# Estimates from a network trained on simulations (not simulated directly)

Compound	Symmetry	Functional	Remark	Predicted band gap [eV]
cubic Ir1 Ni64	P-43m	ML-HSE06	-	0.0
U2Ta3Nb3O20	P63/m	ML-HSE06	-	2.9
hexagonal Ce1 Cl2 O1	P6_3/mmc	ML-HSE06+D3	-	2.7
tetragonal ordered Ba0.5Ca0.5TiN2	P4mm	ML-HSE06	-	1.8
orthorhombic Cs1 Cu2 I3	Cmcm	ML-GW (G0W0@HSE06)	-	4.1
monoclinic C7H11N3O	P2_1/m	ML-HSE06	-	5.0
orthorhombic Ag1 O2 Tb1	Pnma	ML-HSE06	4f levels left out	3.2
triclinic Am6 Lu1 O36 Pr17	P1	ML-HSE06	4f levels left out	2.8
monoclinic Ag5 La1 S4	C2/m	ML-HSE06	-	1.1
monoclinic Na6 O2 S1	C2/m	ML-HSE06	-	2.8
triclinic Au1 I6 Rb1	P-1	ML-HSE06	-	1.4
Ca3Al10In3Ni	P4/mmm	ML-HSE06	-	0.0
rhombohedral Ag24 O32 P1 V7	R3	ML-HSE06	-	2.1
InScO3	P63cm	ML-G0W0 with spin-orbit coupling	-	4.1
rhombohedral O9 Sb4 Sn3	R3	ML-HSE06	-	2.7
triclinic Cd1 F6 Rb1 Sb1	P1	ML-HSE06	-	5.4
cubic Sb4 Ta3	I-43d	ML-HSE06 with spin-orbit coupling	-	0.0
orthorhombic Cd1 O3 S3 Zn5	Pmm2	ML-HSE06	-	2.1
orthorhombic Ba2 O3 S1	Immm	an ML model of an optimally tuned hybrid with spin-orbit coupling	-	4.3
NiCdO2	R-3m	an ML model of an optimally tuned hybrid with spin-orbit coupling	-	2.1
TmSc(BO3)2	Amm2	ML-HSEsol	4f levels left out	6.2
tetragonal Be1 Cs8 O16 Ti4 Zn3	I-4	ML-DD-RSH-CAM with spin-orbit coupling	-	7.3
tetragonal Ba1 F1 Mg1 Sb1	P4/nmm	ML-HSE06	-	1.7
orthorhombic In1 S3 Y1	Ama2	ML-HSE06	-	3.0